Properties predicted by machine learning for known or invented materials:

Q: What does an ML model of a dielectric-dependent hybrid+SOC give for BaZr0.75Ti0.25O3/AgNbO3 on CaZr0.5Ge0.5O3(001) (remark: this method failed a lab check)?
A: The Ev(BaZr0.75Ti0.25O3) - Ev(AgNbO3) is -1.08 eV.

Q: What does ML-r2SCAN with hybrid band edges give for amorphous Ta0.8Ba0.2O2.2 on monolayer WSe2 (remark: a learned potential made the glass; this method failed a lab check)?
A: The Ec(Ta0.8Ba0.2O2.2) - Ec(WSe2) is 0.93 eV.